Compound & Symmetry & Functional & Result \\
\hline
HgMg$_2$Te$_3$ & No. 9 & ML-r2SCAN & predicted band gap E$_g$ 1.72 eV \\
SrGa2GeO6 & C2/c & ML-r2SCAN & hole effective mass 3.5 m_e \\